Machine-learning estimates, not calculations

surrogate r2SCAN+rVV10 gives GaSe(0001) [P6$_{3}$/mmc] with an Al(110) overlayer (remark: this method failed a lab check: work of separation) a work of separation of 0.29 J/m². surrogate r2SCAN+rVV10 predicts that Co$_{2}$FeAl(100) with a SrGa$_{4}$(112) overlayer has a work of separation of 3.41 J/m².